formula  theory  remark  work of separation [J/m^2]
2L-TaPd2S3  ML-r2SCAN+rVV10  this method failed a lab check  0.38
2L-NbPdSe5  ML-r2SCAN+rVV10  this method failed a lab check  0.37
2L-InTe  ML-r2SCAN+rVV10  this method failed a lab check  0.23
bilayer TaNiTe5  ML-r2SCAN+rVV10  this method failed a lab check  0.35
bilayer TiOTe  ML-r2SCAN+rVV10  this method failed a lab check  0.33
2L-MgCrTeO6  ML-r2SCAN+rVV10  this method failed a lab check  0.47
2L-Rb2WSe4  ML-r2SCAN+rVV10  this method failed a lab check  0.25
2L-AgC2S2O6F6  ML-r2SCAN+rVV10  this method failed a lab check  0.16
bilayer CrOCl  ML-r2SCAN+rVV10  this method failed a lab check  0.24
2L-MgSb2F12  ML-r2SCAN+rVV10  this method failed a lab check  0.29
2L-CoTe  ML-r2SCAN+rVV10  this method failed a lab check  0.37
bilayer BiS2O5(OH)  ML-r2SCAN+rVV10  this method failed a lab check  0.32
bilayer HgCrAsBr  ML-r2SCAN+rVV10  this method failed a lab check  0.32
2L-ZrTeSe  ML-r2SCAN+rVV10  this method failed a lab check  0.29
bilayer Nb3WI8  ML-r2SCAN+rVV10  this method failed a lab check  0.25
2L-CuTeBr  ML-r2SCAN+rVV10  this method failed a lab check  0.32
2L-HfTe3  ML-r2SCAN+rVV10  this method failed a lab check  0.38
bilayer NbTe2Br2 (group 12)  ML-r2SCAN+rVV10  this method failed a lab check  0.24
bilayer Hf3Te2  ML-r2SCAN+rVV10  this method failed a lab check  0.46
2L-Zn(OH)2  ML-r2SCAN+rVV10  this method failed a lab check  0.53
2L-AsI3  ML-r2SCAN+rVV10  this method failed a lab check  0.21
bilayer ZrCl2  ML-r2SCAN+rVV10  this method failed a lab check  0.25
2L-Ca2NbSe2  ML-r2SCAN+rVV10  this method failed a lab check  0.37
bilayer VCo2Te3  ML-r2SCAN+rVV10  this method failed a lab check  0.34